Output of a DFT surrogate for materials that may not exist

[ML-r2SCAN+rVV10 with HSE06 band edges] ML MoTe2/Bi(01-12) interface (remark: this method failed a lab check): electron barrier = 0.51 eV
[ML-DFT (r2SCAN)] Mg2GaVO6 (R3): mean electron mass = 3.5 m_e
[ML-DFT (r2SCAN)] monoclinic NiPd2Sb4 (C2/m): energy of formation = -0.29 eV/atom
[ML-r2SCAN+rVV10] orthorhombic Ba2AuS3 (Immm): plasma frequency = 2.80 eV
[ML-DFT (r2SCAN)] amorphous Co81B12Ti7 (remark: a learned potential made the glass): density = 8.23 g/cm³
[ML-DFT (r2SCAN)] orthorhombic CaSc4Si2 (Cmmm): predicted band gap = 0.00 eV
[ML-r2SCAN with hybrid band edges] InAlAs2/a-Ti0.8Nd0.2O1.9 interface (remark: a learned potential made the glass; this method failed a lab check; 4f levels left out): electron barrier = 0.63 eV
[ML-RPBE] tetragonal Zr2Sc10Ga2Si2Br (P4/mmm), (100) face: adsorption energy of HCOO by RPBE = -3.70 eV
[ML-r2SCAN+D3] a-Se-Sb-As-Ga (14 at.% Sb, 13 at.% As and 11 at.% Ga, balance Se) (remark: a learned potential made the glass): formation energy = -0.23 eV/atom
[ML-DFT (r2SCAN)] hexagonal Zr2Ni3Ga (P63/mmc), (0001) face: adsorption energy of H by r2SCAN = -0.68 eV
[ML-r2SCAN+rVV10] monoclinic Cs2Ge3Se2S11 (P21): predicted band gap = 2.29 eV
[ML-r2SCAN+rVV10 with HSE06 band edges] monolayer MoSi2N4 on RhTe2 (remark: this method failed a lab check): electron barrier = 1.43 eV
[ML-DFT (r2SCAN)] tetragonal Ca2Y4MgZr2Sc8As3 (P-4m2): energy of formation = -0.47 eV/atom
[ML-DFT (r2SCAN)] rhombohedral Sr7Zr(InO3)6 (R-3): hole mass = 4.8 m_e
[ML-r2SCAN+rVV10] amorphous silicon titanium germanium boron oxide (Ti/(Si+Ti+Ge+B) = 0.28, Ge/(Si+Ti+Ge+B) = 0.22, B/(Si+Ti+Ge+B) = 0.06) (remark: a learned potential made the glass): density = 2.85 g/cm³
[ML-DFT (r2SCAN)] Pt2Y2Rh3 (I213): predicted band gap = 0.00 eV
[ML-r2SCAN+rVV10] orthorhombic Ti2Pd2Pt (Cmcm): plasma frequency = 3.27 eV
[ML-DFT (PBEsol)] orthorhombic Ca2Ni3B6 (Cmmm): phonon-limited resistivity at 300 K = 24.4 μΩ cm
[ML-DFT (r2SCAN)] Co7Al12 (P-1): energy of formation = -0.39 eV/atom
[ML-DFT (r2SCAN)] tetragonal ordered Mg0.6Cd0.4S (I-4m2), interchange of one Mg atom and one S atom, charge: 0: energy to exchange two nearby atoms = 6.88 eV
[ML-DFT (r2SCAN)] orthorhombic ZnF2 (Pnma), (013) face: surface energy = 0.54 J/m2
[ML-r2SCAN, quasi-harmonic to first order] V4Mn3Co (Pmmm): mean linear thermal expansion at 300 K by r2SCAN = 10.6 10⁻⁶/K
[ML-HSEsol] tetragonal ordered Hg0.5Zn0.5S (I-42d): static permittivity = 12.9
[ML-r2SCAN+U] monoclinic Ba6Mn3Ge4W5O28 (P21): mean electron mass = 4.0 m_e
[ML-DFT (r2SCAN)] amorphous yttrium zirconium oxide (Y0.79Zr0.21O1.605) (remark: a learned potential made the glass): static dielectric constant = 19.7
[ML-r2SCAN+rVV10] amorphous Ti63As23Y14 oxide (remark: a learned potential made the glass): Young's modulus = 100 GPa
[ML-r2SCAN+rVV10 with HSE06 band edges] Mg3BN3(10-12) (P63/mmc) on a GaAs(111)A (F-43m) substrate, fit 2: valence offset (film less substrate) = -1.39 eV
[an ML model of an optimally tuned hybrid with spin-orbit coupling] monoclinic CdZn2Se3 (Cc): predicted band gap = 2.41 eV
[ML-r2SCAN with HSE06 band edges] cubic Cd3BeS4 (P-43m), Al_{Be} (remark: further charges may be stable): transition level above valence band (+1/0) = 2.74 eV
[ML-r2SCAN+rVV10 with HSE06 band edges] LiF(100) (Fm-3m) on a Ca3BN3(110) (P4/mmm) substrate: valence offset (film less substrate) = -6.33 eV
[ML-DFT (r2SCAN)] amorphous phosphorus lanthanum scandium oxide (La/(P+La+Sc) = 0.35, Sc/(P+La+Sc) = 0.17) (remark: a learned potential made the glass): static dielectric constant = 12.5
[ML-hybrid DFT (HSE06)] orthorhombic Pt2SiS4 (Pnma): electronic permittivity = 7.47